CrFeB (Pnma), Fe and B on each other's sites, charge: 0; ML-DFT-r2SCAN; defect formation energy E_form of a closely spaced antisite pair 2.35 eV
ZnTa2O6 (Pbcn), Ta and Zn on each other's sites, charge: 0; ML-DFT-r2SCAN; defect formation energy E_form of a closely spaced antisite pair 0.96 eV
TlTa7O19 (P-6c2), Tl and Ta on each other's sites, charge: 0; ML-DFT-r2SCAN; defect formation energy E_form of a closely spaced antisite pair 1.98 eV
BaTi5O11 (Pnma), Ba and Ti on each other's sites, charge: 0; ML-DFT-r2SCAN; defect formation energy E_form of a closely spaced antisite pair 4.98 eV
Bi2ZrO5 (Cmc21), Bi and Zr on each other's sites, charge: 0; ML-DFT-r2SCAN; defect formation energy E_form of a closely spaced antisite pair 1.19 eV
Mn7W2N9 (C2), Mn and W on each other's sites, charge: 0; ML-DFT-r2SCAN; defect formation energy E_form of a closely spaced antisite pair 1.75 eV
BaTi2Ga2 (P21/c), Ga and Ti on each other's sites, charge: 0; ML-DFT-r2SCAN; defect formation energy E_form of a closely spaced antisite pair 1.50 eV
Ni2Ru2S7 (Fd-3m), Ni and Ru on each other's sites, charge: 0; ML-DFT-r2SCAN; defect formation energy E_form of a closely spaced antisite pair 0.62 eV
Ba3SrNb2O9 (P-3m1), Nb and Sr on each other's sites, charge: 0; ML-DFT-r2SCAN; defect formation energy E_form of a closely spaced antisite pair 2.01 eV
Dy4IrZn12 (Im-3m), Zn and Ir on each other's sites, charge: 0; ML-DFT-r2SCAN; defect formation energy E_form of a closely spaced antisite pair 0.87 eV
GeSb4Te7 (P-3m1), Te and Sb on each other's sites, charge: 0; ML-DFT-r2SCAN; defect formation energy E_form of a closely spaced antisite pair 0.85 eV
AlSeH4 (C2/m), Al and Se on each other's sites, charge: 0; ML-r²SCAN+U; defect formation energy E_form of a closely spaced antisite pair 4.18 eV